Properties predicted by machine learning for materials that may not exist.

Q: What does ML-r2SCAN+rVV10 give for Pt3Sn(111) on Pd2Si(11−21) (Fe2P structure) (remark: this method failed a lab check)?
A: The work of adhesion (at most twice the metal's surface energy) is 3.0 J/m².